glassy Ge26.2La4.1Ti3.7O66 by ML-HSE06 (remark: a learned potential made the glass) => predicted gap with tail states 4.75 eV
glassy La26.4Si14.2O42.2N17.2 by ML-r²SCAN (remark: a learned potential made the glass) => predicted gap with tail states 3.00 eV
glassy arsenic-sulfur (88 at.% As and 12 at.% S) by ML-r2SCAN+D3 (remark: a learned potential made the glass) => predicted gap without tail states 1.39 eV
amorphous Sb20Se52Te28 by ML-r2SCAN+D3 (remark: a learned potential made the glass) => predicted gap without tail states 0.96 eV
glassy Te14.3Ta13.1Ti3.7O68.8 by ML-HSE06 (remark: a learned potential made the glass) => predicted gap with tail states 3.80 eV
glassy Si16.7Ta11.3Sc4.2O67.8 by ML-r²SCAN (remark: a learned potential made the glass) => predicted gap with tail states 3.96 eV
amorphous Si61Al28Ta11 oxide by ML-HSE06 (remark: a learned potential made the glass) => predicted gap with tail states 5.20 eV
glassy Si23.3Mg20.7O33.6N22.4 by ML-r²SCAN (remark: a learned potential made the glass) => predicted gap with tail states 3.15 eV